ML estimates:

With ML-HSE06+D3, we obtain for tetragonal TlIn₃P₄S₁₆ (P4̄) an E_f of -0.37 eV/atom.
Calculations on rhombohedral Be₅P₃ (R3) with ML-r2SCAN+rVV10 yield a predicted energy gap of 0.15 eV.
Calculations on Bi in dilute solid solution in cubic neodymium (P4₁32) with ML-r2SCAN yield a heat of solution with respect to the pure elemental solute of -2.26 eV.
Calculations on a TaP(101) (I4₁md)/Y₂MoO₆(010) (C2/c) stack with ML-r2SCAN+rVV10 (remark: this method failed a lab check) yield an interfacial work of separation of 1.78 J m⁻².
With ML-r2SCAN+rVV10, we obtain for non-crystalline Hf₁₆La₈.₇Si₈.₃Zr₁.₇O₆₅.₂ (remark: a learned potential made the glass) a ρ of 6.76 g cm⁻³.
Calculations on cubic Ti₂CrRe (110) (Fm3̄m) with ML-PBEsol yield a vacuum work function of 4.59 eV.
With ML-r2SCAN, we obtain for orthorhombic Ni₂VB₅ (Cmcm) an E_f of -0.33 eV/atom.
Calculations on orthorhombic Dy₅Y₁₀In₁₂Ge₃ (Cmmm) with ML-r2SCAN (remark: 4f levels left out) yield a predicted energy gap of 0.00 eV.
With ML-r2SCAN+rVV10, we obtain for orthorhombic K₄Sr₃La₃Au₃Se₁₉ (Pnma) a valence-band hole effective mass of 1.58 m_0.
Calculations on crystalline Mo₃TiC₄/a-HfO₂ with ML-r2SCAN (remark: a learned potential made the glass; this method failed a lab check) yield an eWF of 4.41 eV.
With ML-r2SCAN, we obtain for hexagonal BaFe₂In₉ (112̄1) (P6/mmm) a vacuum work function of 3.96 eV.
With ML-r2SCAN+U, we obtain for LuCrO3 (Pnma) a valence-band hole effective mass of 4.5 m_0.